{"formula": "TaO5W6", "sg": "Immm", "xc": "ML-DFT (r2SCAN)", "lowest plasmon frequency [eV]": 16}
{"formula": "Ba₂Pt₃AgAs₄", "sg": "#115", "xc": "ML-DFT (r2SCAN)", "lowest plasmon frequency [eV]": 13}
{"formula": "Rh2Al4Mg", "sg": "Cmmm", "xc": "ML-DFT (r2SCAN)", "lowest plasmon frequency [eV]": 17}
{"formula": "Ag₇Zn₂Ga₃", "sg": "#84", "xc": "ML-DFT (r2SCAN)", "lowest plasmon frequency [eV]": 10}
{"formula": "Mg₆RuPd₅", "sg": "#63", "xc": "ML-DFT (r2SCAN)", "lowest plasmon frequency [eV]": 14}
{"formula": "Mg₄PdPt₃", "sg": "#123", "xc": "ML-DFT (r2SCAN)", "lowest plasmon frequency [eV]": 16}
{"formula": "HfTiC", "sg": "P63/mmc", "xc": "ML-DFT (r2SCAN)", "lowest plasmon frequency [eV]": 18}
{"formula": "RhTi3Te6", "sg": "R-3", "xc": "ML-DFT (r2SCAN)", "lowest plasmon frequency [eV]": 18}
{"formula": "Ir₂Ni", "sg": "#12", "xc": "ML-DFT (r2SCAN)", "lowest plasmon frequency [eV]": 17}
{"formula": "Li₃Ca₄Th₃Mg₃Rh₆", "sg": "#123", "xc": "ML-DFT (r2SCAN)", "lowest plasmon frequency [eV]": 11}
{"formula": "LaAl2", "sg": "Imma", "xc": "ML-DFT (r2SCAN)", "lowest plasmon frequency [eV]": 13}
{"formula": "YRhPd3", "sg": "I4mm", "xc": "ML-DFT (r2SCAN)", "lowest plasmon frequency [eV]": 9}
{"formula": "In₂PdP", "sg": "#10", "xc": "ML-DFT (r2SCAN)", "lowest plasmon frequency [eV]": 13}
{"formula": "Sc₆Ru₅Cu", "sg": "#65", "xc": "ML-DFT (r2SCAN)", "lowest plasmon frequency [eV]": 11}
{"formula": "Ba₃Sr₉Sc₄S₁₆", "sg": "#191", "xc": "ML-r2SCAN+rVV10", "lowest plasmon frequency [eV]": 1}
{"formula": "Y₄IrGa₁₂", "sg": "#229", "xc": "ML-DFT (r2SCAN)", "lowest plasmon frequency [eV]": 15}